Machine-learning estimates, not calculations

Task: estimate the surrogate r²SCAN+rVV10 result for orthorhombic Hf$_{3}$AlN(010) deposited on β-Mg$_{2}$Si(110) (remark: this method failed a lab check: work of separation).
Answer: work per unit area to separate the interface into two free surfaces 2.84 J/m^2

Q: What does surrogate r²SCAN+rVV10 give for antifluorite Ir$_{2}$P(100) deposited on MAX-phase Zr$_{2}$InN(0001)?
A: The work per unit area to separate the interface into two free surfaces is 6.49 J/m^2.

Task: estimate the surrogate r²SCAN+rVV10 result for NaCl-type HoS(100) deposited on zircon-type NbBO$_{4}$(110) (remark: this method failed a lab check: work of separation).
Answer: work per unit area to separate the interface into two free surfaces 1.26 J/m^2

Task: estimate the surrogate r²SCAN+rVV10 result for trigonal SrGeTeO$_{6}$(0001) deposited on rhombohedral Ga$_{2}$O$_{3}$(0001).
Answer: work per unit area to separate the interface into two free surfaces 1.08 J/m^2

Task: estimate the surrogate r²SCAN+rVV10 result for Im-3m Cs(100) on Fd-3m ZnGa2O4(100) (remark: this method failed a lab check: work of separation).
Answer: work per unit area to separate the interface into two free surfaces 1.58 J/m^2

Q: What does surrogate r²SCAN+rVV10 give for δ-Ni$_{2}$Si(100) deposited on cubic NbC(100)?
A: The work per unit area to separate the interface into two free surfaces is 3.39 J/m^2.

Q: What does surrogate r²SCAN+rVV10 give for hexagonal GaS(0001) deposited on zircon-type TbPO$_{4}$(100)?
A: The work per unit area to separate the interface into two free surfaces is 0.35 J/m^2.

Q: What does surrogate r²SCAN+rVV10 give for hexagonal Nb$_{3}$S$_{4}$(10$\bar{1}$0) deposited on tetragonal YB$_{4}$(001)?
A: The work per unit area to separate the interface into two free surfaces is 2.23 J/m^2.

Task: estimate the surrogate r²SCAN+rVV10 result for hexagonal WC(11$\bar{2}$0) deposited on WC-type ZrTe(10$\bar{1}$1).
Answer: work per unit area to separate the interface into two free surfaces 3.98 J/m^2

Q: What does surrogate r²SCAN+rVV10 give for tetragonal Ni$_{2}$B(110) deposited on hexagonal WC(10$\bar{1}$0)?
A: The work per unit area to separate the interface into two free surfaces is 4.95 J/m^2.

Q: What does surrogate r²SCAN+rVV10 give for Fm-3m Ir(100) on P-3m1 Ge2Sb2Te5(0001) (remark: this method failed a lab check: work of separation)?
A: The work per unit area to separate the interface into two free surfaces is 2.14 J/m^2.

Q: What does surrogate r²SCAN+rVV10 give for cubic NiAl(110) deposited on cubic YZn(110)?
A: The work per unit area to separate the interface into two free surfaces is 2.77 J/m^2.

Q: What does surrogate r²SCAN+rVV10 give for cubic ZrC(100) deposited on cubic HfRu(110)?
A: The work per unit area to separate the interface into two free surfaces is 2.94 J/m^2.

Task: estimate the surrogate r²SCAN+rVV10 result for R-3m LiPb(10-11) on Fd-3m LaRu2(110).
Answer: work per unit area to separate the interface into two free surfaces 2.17 J/m^2

Q: What does surrogate r²SCAN+rVV10 give for Pnma PtSi(100) on P-3m1 Mg3Nb6O11(0001) (remark: this method failed a lab check: work of separation)?
A: The work per unit area to separate the interface into two free surfaces is 1.84 J/m^2.

Q: What does surrogate r²SCAN+rVV10 give for tetragonal TaP(101) deposited on zircon-type ZrSiO$_{4}$(100) (remark: this method failed a lab check: work of separation)?
A: The work per unit area to separate the interface into two free surfaces is 1.5 J/m^2.

Q: What does surrogate r²SCAN+rVV10 give for Fm-3m VN(100) on P6/mmm YSi2(11-20)?
A: The work per unit area to separate the interface into two free surfaces is 1.24 J/m^2.

Q: What does surrogate r²SCAN+rVV10 give for trigonal NiTe$_{2}$(0001) deposited on face-centered cubic Ag(110)?
A: The work per unit area to separate the interface into two free surfaces is 1.2 J/m^2.

Q: What does surrogate r²SCAN+rVV10 give for cubic VN(100) deposited on half-Heusler TaRuSb(100) (remark: this method failed a lab check: work of separation)?
A: The work per unit area to separate the interface into two free surfaces is 1.67 J/m^2.

Q: What does surrogate r²SCAN+rVV10 give for fluorite-type PrH$_{2}$(111) deposited on tetragonal Nb$_{5}$Se$_{4}$(100)?
A: The work per unit area to separate the interface into two free surfaces is 0.91 J/m^2.

Q: What does surrogate r²SCAN+rVV10 give for cubic TiW(111) [bcc (111)] deposited on trigonal CaCd$_{2}$Sb$_{2}$(0001) (remark: this method failed a lab check: work of separation)?
A: The work per unit area to separate the interface into two free surfaces is 2.61 J/m^2.

Q: What does surrogate r²SCAN+rVV10 give for Si-terminated Ti$_{3}$SiC$_{2}$(0001) with a La(001) overlayer (remark: this method has passed no lab check, and failed one on pairs that react)?
A: The reversible work per unit area to separate the interface into two free surfaces is 3.13 J/m^2.

Q: What does surrogate r²SCAN+rVV10 give for cubic TaC(100) deposited on cubic LaMg(100)?
A: The work per unit area to separate the interface into two free surfaces is 2.01 J/m^2.

Task: estimate the surrogate r²SCAN+rVV10 result for orthorhombic NiSi(011) deposited on hexagonal Pd$_{2}$Ge(10$\bar{1}$0).
Answer: work per unit area to separate the interface into two free surfaces 2.9 J/m^2